# Surrogate-model predictions for known or invented materials (not simulated directly)

With an ML model of the study of adsorption in HSE06+D4 (starting from r2SCAN's structures), we obtain for the (131) Ba2MgSe4 surface in C222 a H adsorption energy (HSE06+D4) of 0.21 eV. Calculations on a (100) slab of GeH2 (germanium dihydride) in Cmcm with ML-RPBE yield a ΔE_H (RPBE) of 1.14 eV. With an ML model of the study of adsorption in HSE06 (starting from r2SCAN's structures), we obtain for the (100) FeHfO3 surface in P2_1/m an energy of adsorption of OH from the Heyd–Scuseria–Ernzerhof (HSE06) functional of 0.31 eV. With ML-RPBE, we obtain for the (010) K21CaMg2Ga7P16 surface in P-1 a ΔE_H (RPBE) of 0.22 eV. Calculations on the (131) Ti3O4 surface in C2/m with an ML model of the study of adsorption in HSE06+D4 (starting from r2SCAN's structures) yield a N adsorption energy (HSE06+D4) of -0.94 eV. Calculations on the (110) Sr2ZnUO6 surface in Fm-3m with ML-RPBE yield a ΔE_H (RPBE) of -0.57 eV. With ML-DFT (r2SCAN), we obtain for the (10-11) Ti6Co3Si4Pd3 surface in R32 a F adsorption energy (r2SCAN) of -2.43 eV. Calculations on the (120) NdLuSc2O6 surface in Pmc2_1 with an ML model of the study of adsorption in HSE06 (starting from r2SCAN's structures) yield a HSE06 adsorption energy of F of -0.22 eV. Calculations on the (010) surface of Rh13S2 in P-1 with an ML model of the study of adsorption in HSE06+D4 (starting from r2SCAN's structures) yield a S adsorption energy (HSE06+D4) of -2.35 eV. Calculations on the (01-18) surface of CoPtSi4 in R-3m with ML-RPBE yield a ΔE_N (RPBE) of 0.22 eV. With ML-RPBE, we obtain for the (211) S5PbSe2 surface in I4/mmm an adsorption energy of OOH calculated with the RPBE functional of 4.16 eV. With an ML model of the study of adsorption in HSE06+D4 (starting from r2SCAN's structures), we obtain for the (130) surface of Pt3Mg2B in Cmcm a S adsorption energy (HSE06+D4) of -1.86 eV. Calculations on a (0001) slab of MoS2 (molybdenum(IV) sulfide) in P-3m1 with an ML model of the study of adsorption in HSE06+D4 (starting from r2SCAN's structures) yield a H adsorption energy (HSE06+D4) of 0.54 eV. Calculations on the (031) ScMgRh surface in Pnma with an ML model of the study of adsorption in HSE06 (starting from r2SCAN's structures) yield a HSE06 adsorption energy of H of -0.74 eV. With ML-RPBE, we obtain for the (211) GdPd4P2 surface in P4_2/mnm a ΔE_H (RPBE) of -0.24 eV. With ML-BEEF-vdW, on RPBE's structures, we obtain for the (112) MoNiB2 surface in Pnma an adsorption energy ΔE_H calculated with the BEEF-vdW functional of -0.52 eV. With ML-DFT (r2SCAN), we obtain for the (110) SrZnCo2Sb4Os4 surface in I4mm a H adsorption energy (r2SCAN) of -0.91 eV. Calculations on the (100) PrV3Ge2 surface in C2/m with an ML model of the study of adsorption in HSE06 (starting from r2SCAN's structures) yield a HSE06 adsorption energy of O of -2.62 eV. Calculations on the (010) CsLuCdSe3 surface in Cmcm with an ML model of the study of adsorption in HSE06+D4 (starting from r2SCAN's structures) yield a H adsorption energy (HSE06+D4) of 1.79 eV. Calculations on the (20-1) Hf2Co3NiPW surface in Cm with an ML model of the study of adsorption in HSE06+D4 (starting from r2SCAN's structures) yield a S adsorption energy (HSE06+D4) of -3.21 eV. Calculations on the (110) surface of Pd8Sb7Mn3 in Cmmm with ML-DFT (r2SCAN) yield a H adsorption energy (r2SCAN) of -0.15 eV. With ML-RPBE, we obtain for the (100) surface of Cu7Zn9 in Pm-3m a ΔE_O (RPBE) of 0.19 eV. With ML-RPBE, we obtain for the (100) In2TeS4 surface in P4_2/mcm a ΔE_O (RPBE) of 1.78 eV. With ML-RPBE, we obtain for the (110) BaNd2PdO5 surface in P4_322 a ΔE_N (RPBE) of 1.66 eV. With an ML model of the study of adsorption in HSE06 (starting from r2SCAN's structures), we obtain for the (010) LiSn2GeSbPd surface in Pca2_1 a HSE06 adsorption energy of N of 1.30 eV. Calculations on the (211) surface of Nb6MnGa in Pm-3 with ML-RPBE yield an adsorption energy of OH calculated with the RPBE functional of -1.65 eV. Calculations on a (100) slab of HfC (hafnium(IV) carbide) in Fm-3m with ML-DFT (r2SCAN) yield a H adsorption energy (r2SCAN) of -0.54 eV. Calculations on the (001) surface of Ba3Al2O6 in I4/mmm with an ML model of the study of adsorption in HSE06 (starting from r2SCAN's structures) yield an energy of adsorption of H2O from the Heyd–Scuseria–Ernzerhof (HSE06) functional of -0.63 eV. Calculations on the (21-34) Au2ZnSb3 surface in R-3 with ML-RPBE yield a ΔE_C (RPBE) of 4.09 eV. Calculations on the (001) LaRuNi surface in P4/nmm with ML-RPBE yield a ΔE_H (RPBE) of -0.43 eV. Calculations on the (101) Fe3RhAs4 surface in Pm with ML-DFT (r2SCAN) yield a H adsorption energy (r2SCAN) of -0.25 eV. Calculations on the (001) surface of Cu2HgGeS4 in I-42m with ML-RPBE yield an adsorption energy of CO calculated with the RPBE functional of -0.41 eV.